These calculated values have been blurred a little, so none is exact

With approximate HSE06, we obtain for the H_i defect in the first coordination shell of N substituting for O in HfO2 [Pca21] (remark: the host may rearrange around N_O–H_i(+6); N_O–H_i(+6) may not be converged) a +6/+4 thermodynamic level (from VBM) of 1.14 eV.